Properties predicted by machine learning for materials that may not exist

Q: What does ML-r2SCAN+rVV10 give for trigonal Y2Ge2Te5 (10-11) (P-3m1)?
A: The ionization energy is 5.04 eV.

Q: What does ML-r²SCAN give for a La/AlGaAs2(110) Schottky junction?
A: The interface energy is -3.16 J/m².

Task: estimate the ML-r2SCAN+rVV10 result for trigonal Nb2CSe2 (P-3m1).
Answer: predicted band gap 0.00 eV

Q: What does ML-r2SCAN, quasi-harmonic to first order give for tetragonal Y2PdAuCN (P-4m2)?
A: The mean linear thermal expansion at 300 K by r2SCAN is 9.6 10⁻⁶/K.

Task: estimate the ML-r²SCAN result for the amorphous SiO2/HfO2 interface with 3.6×10¹⁴ thulium atoms per cm² added as an oxide layer (remark: a learned potential made the glass; this method failed a lab check; the HfO2 is largely crystalline).
Answer: threshold shift -0.244 V

Q: What does ML-r²SCAN give for orthorhombic Ru3Y4 (Cmmm)?
A: The predicted band gap is 0.00 eV.

Q: What does ML-r²SCAN give for rhombohedral B2TeO6 (R-3)?
A: The mean electron effective mass is 0.98 m_e.

Task: estimate the ML-r2SCAN+rVV10 with HSE06 band edges result for vanadium substituting for Ga in tetragonal CuInGa4Te8 (P-42m) (remark: further charges may be stable).
Answer: transition level above valence band (+1/0) 0.01 eV

Task: estimate the ML-r2SCAN+rVV10 with HSE06 band edges result for a film of Rh(001) on olivine-type BeAl2O4(101).
Answer: electron barrier 4.92 eV

Task: estimate the ML-r2SCAN+rVV10 result for orthorhombic Ca2AlF7 (Pnma) (remark: without LO-TO splitting).
Answer: highest zone-center phonon frequency 684 cm-1

Q: What does ML-r2SCAN+rVV10 with HSE06 band edges give for PtTe2 monolayer on a Re(0001) electrode (remark: this method failed a lab check)?
A: The electron barrier is 0.92 eV.

Q: What does an ML model of a dielectric-dependent hybrid + SOC give for the KTaO3/Sr0.5Ca0.5Zr0.5Hf0.5O3 heterojunction, pseudomorphic on PbHfO3(001) (remark: this method failed a lab check)?
A: The hole barrier from the first layer into the second is 0.54 eV.